Estimated by a model fitted to DFT

crystal, method, remark, result
NiAs-type RhTe (10-10) on top of monoclinic AlNbO4 (001), estimated r²SCAN+rVV10, this method failed a lab check: work of separation, interface separation energy 0.27 J/m²
cubic Ir (100) on top of rhombohedral BaSnF6 (10-10), estimated r²SCAN+rVV10, this method failed a lab check: work of separation, interface separation energy 0.42 J/m²
WC-type ZrTe (11-20) on top of antifluorite Rh2P (100), estimated r²SCAN+rVV10, -, interface separation energy 3.34 J/m²
Pm-3m YbIn(111) on Fm-3m Pb(100), estimated r²SCAN+rVV10, -, interface separation energy 1.31 J/m²
body-centered cubic Mo (110) on top of γ-Ni (100), estimated r²SCAN+rVV10, -, interface separation energy 5.11 J/m²
orthorhombic SrCaSi (001) on top of rhombohedral IrF3 (01-12), estimated r²SCAN+rVV10, -, interface separation energy 2.92 J/m²
hexagonal Ta4AlC3 (0001) on top of rhombohedral Ti5Al2C3 (0001), estimated r²SCAN+rVV10, -, interface separation energy 5.23 J/m²
P-Ti3AlC (100) on top of cubic Cu3Au (100), estimated r²SCAN+rVV10, -, interface separation energy 3.22 J/m²
hexagonal ZrB2 (10-11) on top of antifluorite K2S (110), estimated r²SCAN+rVV10, this method failed a lab check: work of separation, interface separation energy 0.89 J/m²
Pnma Bi2S3(100) on Fm-3m K2PtCl6(110), estimated r²SCAN+rVV10, -, interface separation energy 0.16 J/m²
cubic LaCd (100) on top of trigonal Nd2O2Se (01-11), estimated r²SCAN+rVV10, this method failed a lab check: work of separation, interface separation energy 1.45 J/m²
cubic MgAg (110) on top of orthorhombic Bi2TeO5 (100), estimated r²SCAN+rVV10, this method failed a lab check: work of separation, interface separation energy 0.86 J/m²
tetragonal Ba2ZnN2 (101) on top of cubic Ge (111), estimated r²SCAN+rVV10, -, interface separation energy 0.71 J/m²
fcc Cu (111) on top of trigonal Li2ZrF6 (10-11), estimated r²SCAN+rVV10, this method failed a lab check: work of separation, interface separation energy 0.23 J/m²
Ru(0001) on Ti2N(110) (anti-rutile structure), estimated r²SCAN+rVV10, "this method has passed no lab check, and failed one on pairs that react", work of interfacial separation per unit area 3.95 J/m²
hexagonal WB2 (10-12) on top of tetragonal TaAs (103), estimated r²SCAN+rVV10, -, interface separation energy 2.41 J/m²
Pm-3m ZrIr3(100) on R-3m NaYS2(10-14), estimated r²SCAN+rVV10, this method failed a lab check: work of separation, interface separation energy 1.95 J/m²
tetragonal Nb5Se4 (100) on top of orthorhombic Pd2B (110), estimated r²SCAN+rVV10, -, interface separation energy 0.88 J/m²
trigonal Sb2Te (0001) on top of cubic CoSi2 (111), estimated r²SCAN+rVV10, -, interface separation energy 0.83 J/m²
tetragonal TaP (001) on top of orthorhombic Bi2SiO5 (100), estimated r²SCAN+rVV10, this method failed a lab check: work of separation, interface separation energy 3.65 J/m²
β-Mn-type Mo3Al2C (100) on top of tetragonal BaHI (001), estimated r²SCAN+rVV10, this method failed a lab check: work of separation, interface separation energy 0.65 J/m²
orthorhombic Sr2Nb2O7 (010) on top of cubic TiPtGe (100), estimated r²SCAN+rVV10, -, interface separation energy 0.86 J/m²
C2/m Nb2Se(001) on P63/mmc Tm(0001), estimated r²SCAN+rVV10, -, interface separation energy 2.41 J/m²
tetragonal FePd (001) on top of tetragonal NaMgAs (101), estimated r²SCAN+rVV10, this method failed a lab check: work of separation, interface separation energy 1.61 J/m²
cubic Ti2C (110) on top of tetragonal Nb5Se4 (100), estimated r²SCAN+rVV10, -, interface separation energy 2.4 J/m²
R-3m HgIn(10-14) on P42/mnm MoO2(100), estimated r²SCAN+rVV10, -, interface separation energy 0.78 J/m²
bct In (001) on top of cubic SrMg (100), estimated r²SCAN+rVV10, -, interface separation energy 1.54 J/m²
Pm-3m RbMnF3(100) on P63/mmc AgAlO2(10-10), estimated r²SCAN+rVV10, -, interface separation energy 0.72 J/m²
Cmcm HfTe5(010) on P63/mmc Ti3AlC2(0001), estimated r²SCAN+rVV10, -, interface separation energy 2.34 J/m²
body-centered cubic Mo (100) on top of tetragonal CuAl2 (211), estimated r²SCAN+rVV10, -, interface separation energy 4.15 J/m²
L12 Ni3Si (100) on top of t-HfO2 (001), estimated r²SCAN+rVV10, this method failed a lab check: work of separation, interface separation energy 1.98 J/m²
tetragonal Hf3Te2 (001) on top of orthorhombic Ca2Ge (001), estimated r²SCAN+rVV10, this method failed a lab check: work of separation, interface separation energy 0.69 J/m²